Pr4O5Te [P-3m1] | ML-DFT-r2SCAN | incompressibility: 109 GPa